Predictions of a model fitted to DFT for possibly hypothetical materials (not first-principles results):

[ML-r²SCAN+rVV10 with HSE06 band edges] Pnma LaFeO3(100) on R-3c InF3(01-12): Ev(film) - Ev(substrate) = 3.90 eV
[ML-r²SCAN+rVV10] 2L-MgIn2Se4 (remark: this method failed a lab check): ideal work of separation = 0.256 J/m²
[ML-r2SCAN meta-GGA] Sr2Rh4SiAs3 [Cmc2_1]: estimated E_gap = 0.00 eV
[ML-r2SCAN meta-GGA] Al4O2(LaO4)(LaO3) [Pmn2_1]: ε∞ (r2SCAN) = 3.34